ML-r²SCAN predicts that InHf₃C (space group Cmcm) has a shear modulus of 92 GPa. ML-r2SCAN+rVV10 gives Bi₇AgY₂CaBa₂ (space group Pmmm) a shear modulus of 22 GPa. ML-r²SCAN gives Na₁₆B₄RuN₃ (space group Imma) a shear modulus of 8 GPa. ML-r²SCAN gives VPd6Pt2 (space group Fmmm) a shear modulus of 70 GPa. ML-r²SCAN gives BiCuCa (space group F4̄3m) a shear modulus of 36 GPa. ML-r²SCAN predicts that Bi₁₁Ba₃ (space group Immm) has a shear modulus of 9 GPa. ML-r²SCAN gives AuPdCo₂BeLa (space group I4mm) a shear modulus of 40 GPa. ML-r²SCAN predicts that CoCrN2 (space group R3m) has a shear modulus of 62 GPa.